Machine-learning estimates, not calculations

P42/ncm AuBr(001) on Pm-3m RbGeI3(100) | ML-estimated r²SCAN+rVV10 | work of separation 0.2 J/m²
orthorhombic ScSi(010)/orthorhombic Ni₂Ge(100) stack | ML-estimated r²SCAN+rVV10 | work of separation 3.6 J/m²
hexagonal ZrB₂(10-11)/β-WP₂(010) stack | ML-estimated r²SCAN+rVV10 | work of separation 2.1 J/m²
I4/mcm RbN3(112) on I41/amd BaCu2O2(001) | ML-estimated r²SCAN+rVV10 | work of separation 0.5 J/m²